monolayer BiOBr on PtTe / ML-r2SCAN+rVV10 with HSE06 band edges (remark: this method failed a lab check) / Schottky barrier to the conduction band: 0.0 eV
InAg$_2$B$_2$As$_2$O$_{11}$ in C2/c, #15 / ML-r2SCAN+rVV10 / m$_e$*: 9 m_e
Ba$_2$MnAs$_2$ in Cmc2$_1$, #36 / ML-r2SCAN+rVV10 / bulk modulus B$_0$: 40 GPa
BaYAl$_2$Si$_4$ in Amm2, #38 / ML-r2SCAN / formation energy: -0.4 eV per atom
MoPt2Cu in I-43m / ML-r2SCAN / Drude plasma energy ħΩ_p: 4.6 eV
Ge–Zr–O glass (20 at.% Ge, 13.3 at.% Zr and 66.7 at.% O) / ML-r2SCAN with HSE06's shift (remark: a learned potential made the glass; this method failed a lab check) / estimated E$_{Tauc}$: 5.1 eV
YSiP glass (atomic ratio Y:Si:P = 63:20:17) / ML-r2SCAN (remark: a learned potential made the glass; the modulus is about 15% above a fully relaxed glass's) / Young's modulus: 73 GPa
ZrMn13Si14P5 in P-4m2 / ML-PBEsol / room-temperature resistivity: 88 uOhm cm